crystal & space group & functional & valence-band spin-splitting strength α_v [eV Å] \\
\hline
YSc(BO3)2 & R-3 & ML-r2SCAN+SOC & 0.0000 \\
orthorhombic NaO4SnY & Pnma, #62 & ML-r2SCAN+SOC & 0.0000 \\
monoclinic C4CoNaO4 & C2/c, #15 & ML-r2SCAN+SOC & 0.0000 \\
BaCd2Te2Se & Cmc21 & ML-r2SCAN+SOC & 0.1510 \\